Machine-learning estimates, not calculations

| Crystal | Functional | Remark | Work of separation [J/m²] |
|---|---|---|---|
| P6422 TaSi2(0001) on P42/mnm MoO2(100) | ML-estimated r2SCAN+rVV10 | - | 2.1 |
| platinum(001) coating on hafnium monosilicide (210) | ML-estimated r2SCAN+rVV10 | this method has passed no lab check, and failed one on pairs that react | 4.9 |
| cubic cobalt aluminate (100) deposited on tetragonal BaCu$_{2}$O$_{2}$(001) | ML-estimated r2SCAN+rVV10 | - | 2.4 |
| Cmcm CsCuO(110) on P-3m1 CaI2(0001) | ML-estimated r2SCAN+rVV10 | - | 0.2 |
| nickel(111) coating on potassium magnesium fluoride (110) | ML-estimated r2SCAN+rVV10 | this method failed a lab check: a work of adhesion's change between two substrates | 0.6 |
| bcc niobium(110) deposited on orthorhombic lead(II) oxide (100) | ML-estimated r2SCAN+rVV10 | this method failed a lab check: work of separation | 0.9 |
| monoclinic molybdenum dioxide (010) deposited on cubic SrMg(100) | ML-estimated r2SCAN+rVV10 | - | 2.2 |
| rhombohedral bismuth triiodide (01$\bar{1}$2) deposited on tetragonal barium triselenide (100) | ML-estimated r2SCAN+rVV10 | - | 0.5 |
| Fe(110) on Al2O3(100) (β-gallia structure) | ML-estimated r2SCAN+rVV10 | this method failed a lab check: a work of adhesion's change between two substrates | 1 |
| P6/mmm ScB2(10-11) on Fd-3m SrPd2(110) | ML-estimated r2SCAN+rVV10 | - | 2.7 |
| orthorhombic V$_{3}$B$_{4}$(001) deposited on orthorhombic Sr$_{2}$In$_{2}$O$_{5}$(100) | ML-estimated r2SCAN+rVV10 | this method failed a lab check: work of separation | 2.9 |
| C15 ScNi$_{2}$(111) deposited on rhombohedral molybdenum disulfide (0001) | ML-estimated r2SCAN+rVV10 | this method failed a lab check: work of separation | 1.6 |